NpBr5 (space group I4/m); ML-r2SCAN+rVV10; energy offset ΔE to the next same-spin valence band: 0.02 eV